- CaCu3O4 (calcium copper oxide) (Cmmm): ML-PBEsol+U electronic dielectric constant 6.90
- Sc4GeTe4 (C2/m): ML-r2SCAN+rVV10, quasi-harmonic to first order r²SCAN orientation-averaged coefficient of linear thermal expansion at 300 K 12.3 ppm/K
- CsAuTe2Se (C2/c), (010) surface: ML-r2SCAN+rVV10 surface energy 0.23 J/m²
- AuRhS2 (gold rhodium sulfide) (C2/c): ML-r²SCAN hole mass 0.71 m_0
- Nb (P63/mmc), dilute Pt solute: ML-r²SCAN heat of solution with respect to the pure elemental solute -1.72 eV
- AuCrSO6 (P312): ML-r²SCAN K0 154 GPa
- Cu, dilute W solute: ML-r²SCAN heat of solution with respect to the pure elemental solute 2.58 eV
- Zn2Al2Se5 (C2), Zn migration by the vacancy mechanism, charge: 2, path: the easiest: ML-HSE06 on a learned potential's paths Em 0.99 eV
- C6H16Cl4N2O4Pd (P-1): ML-r2SCAN+rVV10 electron effective mass m* 6.0 m_0
- Mg11GeAs8 (P-3m1): ML-r2SCAN+rVV10 ΔHf -0.66 eV/atom
- Mn5Y(AsS4)6 (P1): ML-r2SCAN+U K0 23.2 GPa
- MgCu2 on Si(001): ML-r²SCAN energy per unit interface area 0.70 J/m²
- Mg3PbO4 (Pmn21): ML-r²SCAN directionally averaged lattice thermal conductivity κl at 300 K for a monoisotopic composition (Peierls–Boltzmann equation, r2SCAN) 8.9 W m⁻¹ K⁻¹
- NiAl(110) on TiO2(101) (rutile structure): ML-r2SCAN+rVV10 with HSE06 band edges φBn 0.39 eV
- AgHg2GaS4 (I-42m), La on Hg's site: ML-r2SCAN with HSE06 band edges (remark: further charges may be stable) ε(+1/0) − Ev 1.18 eV
- Pm-3m BaSnO3(100)/Fd-3m Si(110) stack: ML-r2SCAN+rVV10 (remark: this method failed a lab check) work of interfacial separation 2.23 J/m²
- Ag3AsS4 (Pmn21), V_S: ML-r2SCAN with HSE06 band edges (remark: further charges may be stable) ε(+1/0) − Ev 0.28 eV
- Pn-3m Cu2O(110) covered by Fm-3m Cu(111): ML-r2SCAN+rVV10 with HSE06 band edges (remark: this method failed a lab check) φBn 0.98 eV
- V3Cr2CoAg4S12 (P21/c), (10-2) surface: ML-r2SCAN+rVV10 ionization potential 5.48 eV
- amorphous Pt71P24C5: ML-r²SCAN (remark: a learned potential made the glass) mass density (ρ) 13.76 g/cm^3
- Sr2ErSbO6 (Fm-3m): ML-r²SCAN K0 152 GPa
- amorphous gallium oxide: ML-r²SCAN (remark: a learned potential made the glass) ΔEf -2.23 eV/atom
- Au(110)/single-layer WSSe (S side down): ML-r2SCAN+rVV10 unrelaxed work of separation W_sep 0.76 J/m²
- Pd5GeSb (113) (P4/mmm): ML-r2SCAN+rVV10 vacuum work function 4.80 eV